Neural-network predictions for known or invented materials:

- tetragonal ThZr3S2N2 (P-4m2), (102) face: ML-r2SCAN meta-GGA surface energy 1.24 J/m2
- orthorhombic K2TiCl5 (Pnma): ML-r²SCAN+rVV10 mean electron effective mass 11.8 m_e
- amorphous SiBaAlOxNy (Si:Ba:Al = 85:9:6, O:N = 84:16): ML-r2SCAN meta-GGA (remark: a learned potential made the glass) static dielectric constant 5.85
- amorphous SiO2–HfO2 dielectric stack incorporating a layer of Ta–Mg–O with cation fractions of 75% Ta and 25% Mg: ML-r2SCAN meta-GGA (remark: a learned potential made the glass; this method failed a lab check; the HfO2 is largely crystalline) threshold shift -0.155 V
- SrTaF7 (P21/m), (30-1) surface: ML-r2SCAN meta-GGA surface energy 0.34 J/m2
- NaSbO3/BaTiO3 on SrTiO3(001): an ML model of a dielectric-dependent hybrid with spin–orbit coupling (remark: this method failed a lab check) electron barrier from the first layer into the second 1.04 eV
- tetragonal C5H4 (P42/mmc), (110) face: ML-r²SCAN+rVV10 ionization energy 4.91 eV
- tetragonal MnIn5CoIr6Pd3 (P4mm): ML-r2SCAN meta-GGA plasma frequency 3.72 eV
- rhombohedral Sb (R-3m), isolated P impurity: ML-r²SCAN+rVV10 heat of solution from its element 0.44 eV
- rhombohedral Mg16Sn12Te3As24Se (R3): ML-r²SCANh electronic permittivity 8.3
- monoclinic LiNbH13C14N3 (P21), (20-3) face: ML-r2SCAN meta-GGA ionization energy 4.77 eV
- Na4Sc3InS8 (R-3m), at 300 K: ML-r2SCAN meta-GGA isotopically pure lattice thermal conductivity 2.83 W/(m K)
- monoclinic La3AgO5 (C2/m), (31-1) face: ML-r2SCAN meta-GGA adsorption energy of CH3 by r2SCAN 1.00 eV
- tetragonal Pr2Ti2O5S2 (I4/mmm): an ML model of a calculation of effective masses (r²SCAN on HSE06's structure, without spin-orbit coupling) mean hole mass 0.81 mₑ
- Ba4As2O(001) contacted by chromium(111): ML-r²SCAN+rVV10 with HSE06 band edges (remark: this method failed a lab check) electron barrier -0.09 eV
- tetragonal Sc2In (I4/mcm), (312) face: ML-DFT (PBEsol) work function 3.68 eV